Q: What does ML-r²SCAN+rVV10 give for monoclinic Ta2InTe6 in C2/m, no. 12?
A: The C13 is 18 GPa.

Q: What does ML-DFT-r2SCAN give for monoclinic RbEu2Si4O10F in P2_1/c, no. 14?
A: The n-type DOS effective mass is 0.36 m0.

Q: What does ML-DFT-r2SCAN give for orthorhombic Ca4Zr2Tl6Mo5Rh3 in Fmm2, no. 42?
A: The interband part of Im ε(ω) at a photon energy of 1.25 eV is 32.0.

Q: What does ML-r²SCAN+rVV10 give for rhombohedral RbBrCl2 in R-3m, no. 166 (at 300 kelvin)?
A: The upper cut-off frequency enclosing 50% of the integrated spectral thermal conductivity κ(ω) is 40.2 cm^-1.

Q: What does ML-DFT-r2SCAN give for orthorhombic Dy3Si9Pd4Au8 in Cmmm, no. 65?
A: The density of states at the Fermi energy is 0.325 per eV per atom.

Task: estimate the ML-r²SCAN shifted to the HSE06 gap result for monoclinic Y3Sc3Ti2Cl18F8 in Cm, no. 8.
Answer: theoretical maximum power conversion efficiency of a 0.5 μm thick solar cell from direct absorption 1.1 %

Q: What does ML-DFT-r2SCAN give for tetragonal La3YSb4 in I-42d, no. 122?
A: The R(650 nm) is 38.5 %.

Q: What does ML-r²SCAN+rVV10 give for cubic RuGe3 in Im-3, no. 204?
A: The density of states at the Fermi energy is 0.394 per eV per atom.

Task: estimate the ML-r²SCAN+rVV10 shifted to the HSE06 gap result for K3U3SiBi2S11 in P-1.
Answer: double refraction for 589 nm light 0.46

Q: What does ML-r²SCAN+rVV10 give for CsK2Nb4Br15 in P-1?
A: The electron effective mass along c is 6.6 m0.

Q: What does ML-r²SCAN+rVV10 with HSE06 band edges give for a F_Se center in orthorhombic Rb2Pd3Se4 in Fddd, no. 70 (remark: further charges may be stable)?
A: The trap depth Ec − Et (0/-1) is 0.27 eV.

Q: What does ML-r²SCAN+rVV10 shifted to the HSE06 gap give for monoclinic Sr(Se2)F in P2_1, no. 4?
A: The 589 nm refractive index is 2.75.

Q: What does ML-r²SCAN+rVV10 give for the (100) surface of C8Li14N2O9Ca in C2/c?
A: The half the trace of the surface stress tensor (tensile positive) is 0.23 N/m.

Q: What does ML-r²SCAN+U and HSE06 give for orthorhombic FeTeMoPdO8 in Imm2, no. 44?
A: The IR intensity of the most intense mode is 2056 km/mol.

Q: What does ML-DFT-r2SCAN give for tetragonal NdYSc2O6 in I-4m2, no. 119 (at 300 kelvin)?
A: The ρc_v is 2.52 MJ/(m³ K).

Task: estimate the ML-r²SCAN+rVV10 result for P42/mnm MgF2(110) on P-3m1 Ge2Sb2Te5(0001).
Answer: potential step due to the interface dipole 0.16 eV